Estimates, from a fitted model

# ML-estimated bandgap [eV]; ML-estimated ε_0
Ca₂CuBrO₂ | 3.6, 7.4
HgPd₂S₃ | 1.1, 18.1
CaZr2H2O6 | 5.2, 19.5
Cu₂.₀₅Mn₀.₉₈Sn₀.₁₉₈Ge₀.₇₉₂Se₄ (I-42m, No. 121) | 1.4, 12.2
Cs₂Hg₃Te₄ (C2/c, No. 15) | 1.8, 13.2
Cu₆P₀.₉₅N₀.₀₅S₅Cl (F-43m, No. 216) | 2.2, 9.6
Li₂Sb₂GeTe₆ | 0.44, 49.5
Cs1.98Tl0.02KYCl6 | 6.5, 7.3